compound & space group & theory & remark & result \\
\hline
Ba3Ga10Cu5Pt8N2 & Pm-3m & ML-r²SCAN & - & spectral reflectance R(λ) at 633 nm 55 % \\
Li(110) coating on Nb-terminated Nb2AlC(0001) & - & ML-r2SCAN+rVV10 & this method failed a lab check & equilibrium contact angle 0 deg \\
orthorhombic Sr2ZrRh2 & Immm, No. 71 & ML-r²SCAN & - & elastic constant C13 39 GPa \\
monoclinic K2CeBr4I2 & C2/m, No. 12 & ML-HSE & - & predicted band gap including spin-orbit coupling 2.1 eV \\
monoclinic YCuMgTe3 & P21/m, No. 11 & ML-r²SCAN & - & valence-band separation Ev1 − Ev2 0.13 eV \\
cubic BaRuPdSn & F-43m, No. 216 & ML-r²SCAN & - & bulk modulus 64 GPa \\
orthorhombic BaCaCu2Sn4 & Amm2, No. 38 & ML-r²SCAN & - & elastic constant C66 32 GPa \\
tetragonal KNaEuNbO5 & P4/nmm, No. 129 & ML-r²SCAN & - & constant-volume specific heat capacity at 298 K 0.47 J g⁻¹ K⁻¹ \\
Nd(0001)/NaF(100), lattice match 2 & - & ML-r2SCAN+rVV10 & - & minimum distance across the interface d_min 2.6 Å \\
monoclinic Y4Ir2In5 & P2/m, No. 10 & ML-r²SCAN & - & rms Fermi velocity ⟨v_F²⟩^(1/2) 5.1 ×10⁵ m/s \\
monoclinic AgCd2GaSe2S2 & Cm, No. 8 & ML-r2SCAN+rVV10 and r2SCAN & - & hole Fröhlich coupling constant 1.1 \\
hexagonal Mn2Te3 & P63/mcm, No. 193 & ML-r²SCAN & - & minimum unscreened ħω_p over polarizations 2.9 eV \\